Estimates from a network trained on simulations for known or invented materials (not simulated directly):

Calculations on a film of Tl(0001) on Si-terminated Mo3Si(110) with ML-r2SCAN+rVV10 (remark: this method failed a lab check) yield a work of separation of 1.37 J/m2.
Calculations on monoclinic Cs2H2Ru3Br5Cl11 (201) (space group C2/m, monoclinic) with ML-r2SCAN+rVV10 yield an ionization energy of 6.49 eV.
With ML-r2SCAN, we obtain for a-Ti43Zr26Y18N13 (at.%) (remark: a learned potential made the glass) a formation energy E_f of -0.29 eV per atom.
Calculations on Ta6Pd7Pt6Au5 (space group R3m) with ML-r2SCAN yield a plasma frequency of 2.53 eV.
With ML-r2SCAN, we obtain for an isolated Al solute atom in cubic Mo (space group Im-3m, cubic) an impurity solution energy relative to its pure element of -0.65 eV.
With ML-HSE06, we obtain for rhombohedral Ge2ZnCu (space group R3m, rhombohedral) an estimated band-gap energy of 0.00 eV.
With ML-r2SCAN, we obtain for monoclinic Ga2Zr6S (space group C2/m, monoclinic) a modulus of rigidity of 57 GPa.
Calculations on trigonal ScSe2 (space group P-3m1, trigonal) with ML-LDA yield a formation enthalpy of -1.31 eV per atom.
With ML-r2SCAN, we obtain for tetragonal Ru4Ag2LaSi (space group P4/nmm, tetragonal) a formation enthalpy of -0.18 eV per atom.
With ML-r2SCAN, we obtain for the interface between ZrSi and Cd2SeTe(110) an interfacial energy γ of 0.50 J/m2.
With ML-r2SCAN, we obtain for amorphous Y16Se54As14Te16 (remark: a learned potential made the glass) a zero-frequency dielectric constant of 17.6.
With ML-r2SCAN, we obtain for crystalline Ni3Ti on amorphous HfSiO4 (remark: a learned potential made the glass; this method failed a lab check) an effective work function (EWF) of 4.36 eV.